Estimated by a model fitted to DFT

At the ML-predicted r²SCAN+rVV10 level, the TaNi₂(112)/WSi₂(001) interface shows a work of separation W_sep of 5.12 J m⁻².

At the ML-predicted r²SCAN+rVV10 level, the V₅Si₃(100)/HfRu(110) interface shows a work of separation W_sep of 4.18 J m⁻².

At the ML-predicted r²SCAN+rVV10 level, the NbP(101)/AuSn(0001) interface shows a work of separation W_sep of 2.31 J m⁻².

According to ML-predicted r²SCAN+rVV10, the InTe(100)/FeAl₃Si₂(100) interface has a work of separation W_sep of 0.81 J m⁻².

At the ML-predicted r²SCAN+rVV10 level, Pm-3m TmAu(110) on I4/mmm TiGa3(112) shows a work of separation W_sep of 2.41 J m⁻².

At the ML-predicted r²SCAN+rVV10 level, the Co₂B(101)/AgAuF₄(110) interface (remark: this method failed a lab check: work of separation) shows a work of separation W_sep of 1.77 J m⁻².

At the ML-predicted r²SCAN+rVV10 level, the ScAl₃(111)/NbIr(101) interface shows a work of separation W_sep of 4.2 J m⁻².

At the ML-predicted r²SCAN+rVV10 level, Na(110) deposited on Ta-terminated ε-TaN-structured TaN(0001) (remark: this method has passed no lab check, and failed one on pairs that react) shows a work of separation W_sep of 2.1 J m⁻².

According to ML-predicted r²SCAN+rVV10, the Nb₂AlC(101̄0)/HfPdSn(110) interface (remark: this method failed a lab check: work of separation) has a work of separation W_sep of 2.46 J m⁻².

According to ML-predicted r²SCAN+rVV10, the LiPd(101̄1)/TbMg(111) interface has a work of separation W_sep of 2.27 J m⁻².

At the ML-predicted r²SCAN+rVV10 level, the GeAsSe(001)/Sr₃GeO(010) interface shows a work of separation W_sep of 0.74 J m⁻².

At the ML-predicted r²SCAN+rVV10 level, the β-Co(111)/BaNbO₃(111) interface shows a work of separation W_sep of 3.15 J m⁻².

At the ML-predicted r²SCAN+rVV10 level, the MoP₂(010)/Zn(0001) interface shows a work of separation W_sep of 1.03 J m⁻².

According to ML-predicted r²SCAN+rVV10, the Ta₂Si(101)/Si₂N₂O(110) interface (remark: this method failed a lab check: work of separation) has a work of separation W_sep of 2.6 J m⁻².

At the ML-predicted r²SCAN+rVV10 level, P4/nmm ZrS(001) on Cmcm TaB(001) shows a work of separation W_sep of 2.05 J m⁻².

According to ML-predicted r²SCAN+rVV10, the CaAgAs(101̄0)/BaSiF₆(112̄0) interface has a work of separation W_sep of 0.58 J m⁻².